La3RhPt2ZnGa2 (Amm2) by ML-DFT (r2SCAN) => plasma frequency 3.3 eV
Ga-Co compound Ga7Co (I41/a) by ML-DFT (r2SCAN) => plasma frequency 5.0 eV
Pd-Zn compound PdZn2 (C2/c) by ML-DFT (r2SCAN) => plasma frequency 6.6 eV
GaHg2NaPo4 (I-42m) by ML-r²SCAN+rVV10 => plasma frequency 0.8 eV
Li12Y3Ag3Pd4 (I-4m2) by ML-DFT (r2SCAN) => plasma frequency 3.5 eV
Pd-Cu-Rh compound Pd4Cu3Rh (I4/mmm) by ML-DFT (r2SCAN) => plasma frequency 4.4 eV
Hf-Mn-Al compound HfMnAl2 (P4/mmm) by ML-DFT (r2SCAN) => plasma frequency 4.1 eV
Rh-Sc-Sn compound RhScSn3 (C2/m) by ML-DFT (r2SCAN) => plasma frequency 3.2 eV
lutetium scandium selenide (Lu3ScSe2) (Immm) by ML-DFT (r2SCAN) => plasma energy in r2SCAN 3.1 eV
zirconium carbide (Zr8C7) (R3) by ML-DFT (r2SCAN) => plasma energy in r2SCAN 2.4 eV
Co6Hf3Ni14Pd2V9 (R3m) by ML-DFT (r2SCAN) => plasma frequency 1.7 eV
Ca-Au-Zn compound CaAu8Zn4 (I4/mmm) by ML-DFT (r2SCAN) => plasma frequency 6.1 eV
Sr-Cu-Al compound SrCu3Al5 (Pnma) by ML-DFT (r2SCAN) => plasma frequency 4.0 eV
Y2NiSn6 (Cmmm) by ML-DFT (r2SCAN) => plasma frequency 4.5 eV
scandium zinc nitride (Sc3ZnN4) (Immm) by ML-DFT (r2SCAN) => plasma frequency 3.0 eV
CrMnRuGa (F-43m) by ML-DFT (r2SCAN) => plasma frequency 3.1 eV
Co3Mn2Nb4Pd2Sn (P-4m2) by ML-DFT (r2SCAN) => plasma frequency 2.3 eV
lanthanum bismuth telluride (La5BiTe4) (I4/m) by ML-DFT (r2SCAN) => plasma frequency 4.3 eV
ScGaCu3Pt4Rh3 (P-3m1) by ML-DFT (r2SCAN) => plasma frequency 4.3 eV
ordered Mo0.5W0.5Nb (Fm-3m) by ML-DFT (r2SCAN) => plasma frequency 8.2 eV
La3Rh3In2Ge (P2/m) by ML-DFT (r2SCAN) => plasma frequency 3.0 eV
Y-Au-Al compound Y4Au3Al (Pmm2) by ML-DFT (r2SCAN) => plasma frequency 3.1 eV
ordered Ba0.75Sr0.25Ag (Pmm2) by ML-DFT (r2SCAN) => plasma frequency 3.3 eV
Ca-Mn-Zn-Pt compound Ca28Mn8Zn3Pt7 (P21/m) by ML-DFT (r2SCAN) => plasma frequency 1.4 eV